Surrogate-model predictions

1. P2₁3 CoSi(100) on top of Im-3m Fe(110): ML-estimated r2SCAN+rVV10 work of interfacial separation 3.95 J m-2
2. Pnma SrSnO3(001) on Pm-3m SrZrO3(110): ML-estimated r2SCAN+rVV10 work of interfacial separation 3.07 J m-2
3. P4/nmm BaHfN2(001) on Pnma Mg2SiO4(101): ML-estimated r2SCAN+rVV10 work of interfacial separation 1.71 J m-2
4. Pm-3m HoTl(100) on top of Fm-3m Pt(100): ML-estimated r2SCAN+rVV10 work of interfacial separation 5.33 J m-2
5. Pnma LaYO₃(001) on top of Pnma LaLuO₃(100): ML-estimated r2SCAN+rVV10 work of interfacial separation 2.47 J m-2
6. P6/mmm YSi₂(11-20) on top of Pnma Ir₃Si₄(100): ML-estimated r2SCAN+rVV10 work of interfacial separation 2.46 J m-2
7. Fm-3m K₂Pt(111) on top of P6₃/mmc MoS₂(0001): ML-estimated r2SCAN+rVV10 work of interfacial separation 0.39 J m-2
8. F-43m ZnSe(110) on top of Pm-3m RbAu(110): ML-estimated r2SCAN+rVV10 work of interfacial separation 0.59 J m-2
9. Im-3m W(110) on top of P4₂/mnm TaO₂(100): ML-estimated r2SCAN+rVV10 work of interfacial separation 2.6 J m-2
10. Pm-3m ZrRu(110) on top of F-43m ScPtSb(110): ML-estimated r2SCAN+rVV10 (remark: this method failed a lab check: work of separation) work of interfacial separation 3.38 J m-2
11. Pm-3m VTc(111) on top of Imm2 Cu₂GeTe₃(121): ML-estimated r2SCAN+rVV10 work of interfacial separation 3.21 J m-2
12. Fm-3m Cu(110) on I41/a SrWO4(112): ML-estimated r2SCAN+rVV10 (remark: this method failed a lab check: work of separation) work of interfacial separation 0.83 J m-2
13. Fm-3m Yb(100) on top of Fm-3m LiF(100): ML-estimated r2SCAN+rVV10 (remark: this method failed a lab check: work of separation) work of interfacial separation 0.38 J m-2
14. I4/mcm KN₃(100) on top of P6₃mc CdS(10-10): ML-estimated r2SCAN+rVV10 work of interfacial separation 0.34 J m-2
15. I4₁/amd TiO₂(112) on top of Fm-3m Rb₂S(110): ML-estimated r2SCAN+rVV10 work of interfacial separation 0.61 J m-2
16. F-43m BAs(110) on F-43m VFeSb(110): ML-estimated r2SCAN+rVV10 work of interfacial separation 2.24 J m-2
17. Fm-3m Ni(110) on top of Fm-3m RbI(110): ML-estimated r2SCAN+rVV10 (remark: this method failed a lab check: work of separation) work of interfacial separation 0.63 J m-2
18. Pm-3n Nb₃Ge(100) on top of Pm-3n Mo₃Ga(111): ML-estimated r2SCAN+rVV10 work of interfacial separation 4.68 J m-2
19. Fm-3m Ni(100) on top of Pm-3m MgPd(110): ML-estimated r2SCAN+rVV10 work of interfacial separation 3.24 J m-2
20. Pm-3m NdB₆(111) on top of R3m MoS₂(0001): ML-estimated r2SCAN+rVV10 (remark: this method failed a lab check: work of separation) work of interfacial separation 0.45 J m-2
21. Pnnm NiSb₂(010) on top of P-3m1 Ag₂BaS₂(0001): ML-estimated r2SCAN+rVV10 (remark: this method failed a lab check: work of separation) work of interfacial separation 0.74 J m-2
22. Fd-3m ZrMo₂(111) on top of P-3m1 TiS₂(0001): ML-estimated r2SCAN+rVV10 (remark: this method failed a lab check: work of separation) work of interfacial separation 2.84 J m-2
23. P-6m2 TaN(10-10) on top of Im-3m V(100): ML-estimated r2SCAN+rVV10 work of interfacial separation 4.72 J m-2
24. P6₃/mmc Zn(0001) on top of P6₃mc CdS(10-10): ML-estimated r2SCAN+rVV10 (remark: this method failed a lab check: work of separation) work of interfacial separation 0.68 J m-2